Estimated by a model fitted to DFT

- α-quartz SiO2 (P3221), C on Si's site next to Zn on Si's site: ML-DFT-HSE06 pair binding energy for E_F at the CBM (isolated defects minus complex) 0.34 eV